Rough figures, taken from calculations and perturbed at random.

Note on a S–Mg defect pair (S_{N}–Mg_{B}) in cubic boron nitride: pair binding energy for neutral pair from neutral constituents (positive means attraction) with approximate HSE06 is about 5.2 eV.
Note that the approximate r2SCAN lowest total energy found for defects 4.5 Å apart minus that of the nearest pair in the +2 charge state for a Sn–C defect pair (Sn_{Ga}–C_{Ga}) in gallium(III) nitride (GaN) is -0.14 eV.
For C on O's site next to La on Hf's site in monoclinic HfO2 (P21/c), the approximate HSE06 E_c − ε(-2/-1) is about 2.28 eV.
The short answer is that the approximate r2SCAN+rVV10 with HSE06 band edges conduction-band edge of PtSe2 above that of MoTe2 for 1L-PtSe2/1L-MoTe2 is about -0.01 eV.
For the activation energy for diffusion for diffusion of Mo-site W via Mo vacancies in molybdenum (Mo), the approximate r2SCAN value is 5.0 eV.
